Every entry in this file is a machine-learned estimate of what the listed functional would return, not a calculated or measured result. Some random noise has been added.

ML-estimated HSE06 predicts the pair binding energy for substitutional La on the Hf site next to the Ge_Hf substitutional defect in hafnon, HfSiO4 (remark: all defects neutral) to be 1.0 eV.
The ML-estimated HSE06 number for the neutral-pair binding energy (positive when the pair is more stable than its separate neutral parts) of a defect pair in ZnTe (F-43m) with one Hf atom in an interstitial position next to an interstitial Zn atom is about 0.5 eV.
Checked the ML-estimated HSE06 defect-defect binding energy for a complex of the Sb-on-Ga substitution and Bi substituting for O at nearest-neighbour separation in Ga2O3 (remark: all defects neutral) and got 0.8 eV.
Within the ML-estimated HSE06 approximation, the binding energy (drop in energy from two distant neutral defects to one neutral pair) for rutile SnO2 with the Pt_Sn substitutional defect sitting right next to Cd substituting for Sn takes the value about 0.6 eV.
The pairing energy (isolated neutral defects minus neutral pair, positive if bound) obtained with ML-estimated HSE06 for a pair of adjacent defects in LaAlO3 comprising the Li interstitial and the W_i defect is 1.2 eV.
According to ML-estimated HSE06, the pair binding energy (energy of the isolated neutral defects minus that of the neutral pair) for a single H interstitial and interstitial Ni on neighbouring sites in BN (P63/mmc) equals 2.5 eV.
For P occupying one As site adjacent to Li on the Ga sublattice in GaAs, we find the ML-estimated HSE06 neutral-pair binding energy to be 0.7 eV.
The ML-estimated HSE06 number for the defect-defect binding energy of one La atom in place of a host W atom directly beside an interstitial Cr atom in bulk 2H-WS2 (remark: all defects neutral) is 1.63 eV.
What does ML-estimated HSE06 give for the association energy (energy released on pairing, with all species neutral) of a single Si atom replacing O and Ca on the Al sublattice on neighbouring sites in α-Al2O3? 1.6 eV.
In the case of the C_O substitutional defect immediately neighbouring substitutional Si on the Zn site in wurtzite ZnO, the pair binding strength (energy by which the neutral pair lies below its separate neutral constituents) from ML-estimated HSE06 is 2.8 eV.
The ML-estimated HSE06 data give the pair binding energy (energy of the isolated neutral defects minus that of the neutral pair) for the 1NN complex of substitutional Te on the As site with Zn on the Ga sublattice in zinc-blende GaAs as 1.6 eV.
The binding energy (separated minus paired, all defects neutral) for CeO2 (Fm-3m) containing one Sc atom in an interstitial position and Fe at an interstitial site as nearest neighbours, according to ML-estimated HSE06, is about 1.0 eV.
Applied to rutile GeO2 containing a single Fe interstitial and a single Ru atom replacing Ge as nearest neighbours (remark: all defects neutral), ML-estimated HSE06 gives the defect-defect binding energy as about 3.09 eV.
